Surrogate-model predictions

the Immm Ti₃B₄(001)/Pnnm FeAs₂(001) interface was studied in ML-predicted r²SCAN+rVV10 (remark: this method failed a lab check: work of separation), where its work of separation equals 3.06 J/m². Within ML-predicted r²SCAN+rVV10, the I4/mcm V₅Si₃(101)/Fm-3m NaBr(110) interface (remark: this method failed a lab check: work of separation) is found to have a work of separation of 0.72 J/m². P4/mmm CuAu(001) on I4mm BaSrTi2O6(110) [perovskite (100)] was studied in ML-predicted r²SCAN+rVV10 (remark: this method failed a lab check: work of separation), where its work of separation equals 2.19 J/m². Within ML-predicted r²SCAN+rVV10, the Pm-3m BaMoO₃(110)/Cmc2₁ Sr₂Nb₂O₇(010) interface (remark: this method failed a lab check: work of separation) is found to have a work of separation of 1.11 J/m².